ML-r2SCAN meta-GGA gives a Co2Si contact on CdZnTe2(001) an interface energy of 1.6 J/m².